Surrogate-model predictions

formula; functional; remark; result
Ir(001) coating on antifluorite-type Li2O(111); estimated r²SCAN+rVV10; this method failed a lab check: a work of adhesion's change between two substrates; ideal work of separation (W_sep) 1.06 J m⁻²
Pm-3m BaMoO3(100) with a R-3m PtCoO2(0001) overlayer; estimated r²SCAN+rVV10; -; separation work 3.4 J m⁻²